NaBr(100)/PbF2(111) stack; ML-r2SCAN+rVV10 with HSE06 band edges; valence offset (film less substrate): 0.86 eV
MoS5 (R-3m); ML-r2SCAN; energy of formation: -0.28 eV per atom
monolayer WSSe (Se side down) on Ru(10-10); ML-r2SCAN+rVV10; unrelaxed work of separation: 1.32 J/m²
Cmcm HfSi2(010) on Pmn21 Cu2MgSiSe4(110); ML-r2SCAN+rVV10 (remark: this method failed a lab check); work of separation: 1.41 J/m²
Al2 Bi1 O6 Y1 (Pmn21), at a temperature of 300 K; ML-r2SCAN; isotopically pure lattice thermal conductivity: 4.8 W/(m K)
Cu3Au(111)/1L-MoS2 contact; ML-r2SCAN+rVV10 with HSE06 band edges (remark: this method failed a lab check); electron barrier: 0.50 eV
Ag5 V1 (C2/m); ML-r2SCAN; bulk modulus: 104 GPa
Bi1 Nb6 O5 Rh1 (Pmmn), (010) face; ML-r2SCAN; surface energy: 0.71 J/m²
AuIn2(111)/1L-PtS2 contact; ML-r2SCAN+rVV10; unrelaxed work of separation: 0.61 J/m²
Ce3 K4 O9 (Cm); ML-HSE06; estimated band gap: 3.44 eV
I-42d ZnGeP2(110) on C2/m As2Te3(001); ML-r2SCAN+rVV10 with HSE06 band edges; valence offset (film less substrate): -0.29 eV
amorphous Ti0.44Si0.34Pb0.22O1.78; ML-r2SCAN (remark: a learned potential made the glass); static dielectric constant: 15.4
Bi2 Ca1 Th1 (P4/mmm), (100) face; ML-r2SCAN; surface energy: 0.67 J/m²
amorphous Si63Al37 oxynitride with 20% N; an ML model of a learned potential; density: 2.61 g/cm³
HfRh5In4 (P4/mmm); ML-r2SCAN; shear modulus: 62 GPa
Sr12Mg2Ga2FeRu (Cmmm); ML-r2SCAN; estimated band gap: 0.00 eV
C1 In1 Lu3 (Cmcm); ML-r2SCAN; bulk modulus: 80 GPa
NiAl(110) on LaPO4(001) (monazite structure); ML-r2SCAN+rVV10 with HSE06 band edges; electron barrier: 3.03 eV
AlSb(110) with a ZrGeO4(001) overlayer; ML-r2SCAN+rVV10 (remark: this method failed a lab check); work of separation: 0.75 J/m²
As4 Br1 O6 Rb1 (P6/mmm); ML-r2SCAN+rVV10 (remark: without LO-TO splitting); top optical phonon: 809 cm⁻¹
Al1 B1 Ba1 F2 O3 (P-62c), Tm(Ba) defect, at the allowed chemical potentials that minimize its formation energy; ML-r2SCAN with HSE06 band edges (remark: further charges may be stable); formation energy with Fermi level in mid gap: 1.36 eV
amorphous Hf0.86B0.14O1.93; ML-r2SCAN+rVV10 (remark: a learned potential made the glass); Young's modulus: 142 GPa
Cr2 Mo2 O9 S3 V3 W1 (R3); ML-r2SCAN+U; energy of formation: -1.84 eV per atom
(Ho,Tl)O_x-inserted amorphous SiO2/HfO2 (inserted cations: 50% Ho, 50% Tl); ML-r2SCAN (remark: a learned potential made the glass; this method failed a lab check; the HfO2 is largely crystalline); threshold shift: -0.776 V